* triclinic Mg16Nb31VO96 [P1]: ML-HSE predicted energy band gap 4.3 eV
* K2Ge2O3 [I213]: ML-r²SCAN ε_elec from r2SCAN 4.0
* CoAl(110) on Pd2Si(0001) (Fe2P structure): ML-r²SCAN+rVV10 (remark: this method failed a lab check) work of separation 3.1 J/m^2
* monoclinic Sc6As2S [C2/m]: ML-r²SCAN predicted energy band gap 0.0 eV
* SrxPb1−xHfO3 (x = 0.5)/NaxAg1−xTaO3 (x = 0.5) interface grown on SrZrO3(001): an ML model of a dielectric-dependent hybrid + SOC (remark: this method failed a lab check) Ev(Sr0.5Pb0.5HfO3) - Ev(Na0.5Ag0.5TaO3) 0.3 eV
* HoHg(100) (Pm-3m)/Y5Si3(10-10) (P6_3/mcm) stack: ML-r²SCAN+rVV10 (remark: this method failed a lab check) work of separation 2.5 J/m^2
* Hf contact on InP(001): ML-r²SCAN specific interface energy γi -1.3 J/m^2
* Y2VO5 [Pnma], neutral O vacancy, O-rich: ML-r²SCAN formation energy 5.2 eV
* orthorhombic CsSbTeO6(011) [Imma]: ML-r²SCAN ionisation energy 4.6 eV
* monoclinic CaHgS4O14 [C2/m]: ML-r²SCAN electron effective mass 1.4 m_e
* Ca3Au contact on CdSe(0001): ML-r²SCAN with HSE06 band edges (remark: this method failed a lab check) Schottky barrier height for electrons -0.6 eV
* orthorhombic Rb2AgAsS4 [Fddd]: ML-HSE ε∞ 3.9